Formula; Method; Result
SnO2(101)/Sr4As2O(001) junction, coincidence cell 2; ML-r2SCAN+rVV10 with HSE06 band edges; valence band offset of SnO2 with respect to Sr4As2O -2.77 eV
P21/c SrNb2O6(011) on Pmc21 AlGaN2(100) [wurtzite (11-20)]; ML-r2SCAN+rVV10 with HSE06 band edges; valence band offset of SrNb2O6 with respect to AlGaN2 -1.61 eV
C2/m Zn2V2O7(021) on F-43m BeTe(110); ML-r2SCAN+rVV10 with HSE06 band edges; valence band offset of Zn2V2O7 with respect to BeTe -3.02 eV
PbI2(0001) [4H polytype]/PbBrF(001) junction; ML-r2SCAN+rVV10 with HSE06 band edges; valence band offset of PbI2 with respect to PbBrF 1.08 eV